Cs<sub>2</sub>TiSe<sub>3</sub> (space group #63) by ML-r2SCAN shifted to the HSE06 gap => static index of refraction (electronic only) 2.34
ZrScMn2Co12 (space group P4/mmm) by ML-DFT (r2SCAN) => rms Fermi velocity ⟨v_F²⟩^(1/2) 2.72 ×10⁵ m/s
PdIr<sub>4</sub>Zn<sub>5</sub> (space group #123) by ML-DFT (r2SCAN) => plasmonic FOM (−Re ε/Im ε) at 633 nm 0.19
Si12H10Cl2N4Cd (space group C2/c) by ML-r2SCAN+rVV10 => P-wave velocity V<sub>P</sub> 4.40 km/s
Ba<sub>3</sub>RhAu (space group #11) by ML-DFT (r2SCAN) => reflectance at 450 nm 42.2 %
Li<sub>3</sub>Pt (space group #221) by ML-DFT (r2SCAN) => real part ε<sub>1</sub> of the complex permittivity for 633 nm light -9.2
CaSr<sub>3</sub>F<sub>8</sub> (space group #221), antisite calcium on the strontium sublattice by ML-r2SCAN with HSE06 band edges (remark: further charges may be stable) => E<sub>CBM</sub> - E(0/-) 0.44 eV
DySc<sub>2</sub>In<sub>6</sub>Bi<sub>3</sub>F<sub>18</sub> (space group #87) by ML-DFT (r2SCAN) => ionic dielectric constant 22.1